# Approximate values from a learned model for materials that may not exist

crystal & space group & case & theory & remark & result \\
\hline
CrSiF$_{6}$(11$\bar{1}$) surface & #2 & - & ML-r2SCAN+U+rVV10 & - & surface energy 0.44 J/m2 \\
a-Zn$_{0.9}$P$_{0.1}$O$_{1.05}$–4H-SiC interface & - & - & ML-r2SCAN with hybrid band edges & a learned potential made the glass; this method failed a lab check & electron barrier -1.43 eV \\
Ba2CrTaS6 & C2/m & S migration by the vacancy mechanism, charge: -2, path: the easiest & ML-r2SCAN on a learned potential's paths & - & migration barrier 0.77 eV \\
Ag$_{2}$CdSnSe$_{4}$(101) surface & #7 & - & ML-r2SCAN & - & surface energy 0.25 J/m2 \\
Y$_{2}$GaGe$_{8}$Ru$_{7}$ & #44 & - & ML-r2SCAN+rVV10 & - & energy of formation -0.48 eV/atom \\
Cu$_{6}$Zn$_{5}$Ge & #10 & - & ML-r2SCAN+rVV10 & - & estimated band gap 0.00 eV \\
Sc4HoN5 & Immm & (011) surface & ML-r2SCAN & - & work function 3.32 eV \\
Al(110) deposited on cubic LaAlO$_{3}$(110) & - & - & ML-r2SCAN+rVV10 with HSE06 band edges & this method failed a lab check & electron barrier 0.76 eV \\
Ba$_{2}$AuIn$_{2}$As$_{3}$(11$\bar{2}$0) surface & #187 & - & ML-r2SCAN+rVV10 & - & work function 3.51 eV \\
In$_{0.4375}$Al$_{0.5625}$As/Hg$_{0.3125}$Cd$_{0.6875}$S interface, strained to InP (001) & - & - & ML-HSE06 with spin–orbit coupling & this method failed a lab check & hole barrier from the first layer into the second 0.80 eV \\
MgTiF$_{5}$ & #15 & absolute temperature 300 K & ML-r2SCAN+U & - & isotopically pure lattice thermal conductivity 4.4 W/(m K) \\
CdZn$_{4}$Se$_{4}$S & #44 & substitutional bismuth impurity at the sulfur site (Bi$_{S}$) & an ML model of the study of a defect (r2SCAN, against HSE06's band edges, with one trapped carrier's self-interaction removed) & further charges may be stable & defect's formation energy in mid-gap, under the growth that favours it 1.66 eV \\
LuTa$_{5}$Al$_{2}$(001) surface & #139 & - & an ML model of the study of adsorption in HSE06 (starting from r2SCAN+rVV10's structures) & - & adsorption energy of S by HSE06 -3.55 eV \\
amorphous Ge42Ga18S40 & - & - & an ML model of a learned potential & - & density 3.91 g/cm³ \\
Cu$_{3}$Sc$_{2}$(SeO$_{3}$)$_{6}$ & #14 & - & ML-r2SCAN & - & hole mass 20.7 m_e \\
YPt$_{2}$/4H-SiC(000$\bar{1}$) & - & - & ML-r2SCAN & - & interface energy 1.07 J/m² \\